Rough figures, taken from calculations and perturbed at random

alpha-quartz silicon(IV) oxide (P3_221), As-N pair (AsSi–NO); approximate DFT-HSE06 (remark: the host may rearrange around As_Si–N_O(-2)); E_bind for As_{Si}′ + N_{O}′ -> (As_{Si}–N_{O})′′ (energy cost of separating the pair): -0.5 eV
c-elemental silicon, C-Ga pair (CSi–GaSi); approximate DFT-HSE06; E_bind for C_{Si}× + Ga_{Si}′ -> (C_{Si}–Ga_{Si})′ (energy cost of separating the pair): 0.07 eV
theta-Al2O3 (C2/m), Si on Al's site next to interstitial H; approximate DFT-HSE06; E_bind for neutral defects (energy cost of separating the pair): 4.18 eV
wurtzite aluminium nitride (P6_3mc), Be-vacancy pair (BeAl–VAl); approximate DFT-HSE06 (remark: Be_Al–v_Al can rearrange into a lower defect; v_Al can rearrange into a lower defect); E_bind for Be_{Al}′ + v_{Al}′ -> (Be_{Al}–v_{Al})′′ (energy cost of separating the pair): 0.03 eV